Surrogate-model predictions for known or invented materials

According to ML-r2SCAN+rVV10 with HSE06 band edges, CuPd(110) on Li2O(110) (antifluorite structure) has a Schottky barrier to the conduction band of 3.97 eV.